Surrogate-model predictions

surrogate r²SCAN+rVV10 run on film of I4/mcm Ta2B(001) on P-4m2 AlGaAs2(100) [zincblende (110)] (remark: this method failed a lab check: work of separation) finished: work of separation W_sep = 2.85 J/m2
surrogate r²SCAN+rVV10 run on Ag(111) on Si-ended La2SiO5(010) (X1 oxyorthosilicate structure) (remark: this method failed a lab check: a work of adhesion's change between two substrates) finished: work of separation W_sep = 0.68 J/m2
surrogate r²SCAN+rVV10 run on film of Fm-3m Rh(110) on C2/m Ni3Sn4(20-1) finished: work of separation W_sep = 3.87 J/m2
surrogate r²SCAN+rVV10 run on Pmmn CuTe(001) on I4/mcm Zr2Si(101) finished: work of separation W_sep = 1.48 J/m2